# Properties predicted by machine learning (not calculations)

| Compound | Method | Remark | Mass density [g/cm^3] |
|---|---|---|---|
| TiO2-ZrO2-SiO2-In2O3 glass (33.9 mol% ZrO2, 19.7 mol% SiO2 and 9.3 mol% In2O3, balance TiO2) | ML-r²SCAN+rVV10 | a learned potential made the glass | 4.60 |
| HfO2-doped ZnO glass (18 mol% HfO2) | ML-r²SCAN+rVV10 | a learned potential made the glass | 6.50 |
| amorphous Bi64Sb36 oxide | ML-r²SCAN+rVV10 | a learned potential made the glass | 7.61 |
| amorphous Zn59W21Ga20 oxide | ML-r²SCAN+rVV10 | a learned potential made the glass | 5.83 |